These calculated values have been blurred a little, so none is exact

Calculations on a H interstitial paired with a substitutional Y impurity at the Sn site (H<sub>i</sub>–Y<sub>Sn</sub>) in α-SnO with approximate HSE06 yield a binding energy E<sub>b</sub> (neutral defects, positive means attraction) of 1.09 eV. With approximate HSE06, we obtain for a substitutional B atom paired with a substitutional B atom (B<sub>C</sub>–B<sub>C</sub>) in cubic diamond (C) a binding energy E<sub>b</sub> (p-type limit, E<sub>F</sub> = E<sub>v</sub>, positive means attraction) of 1.83 eV.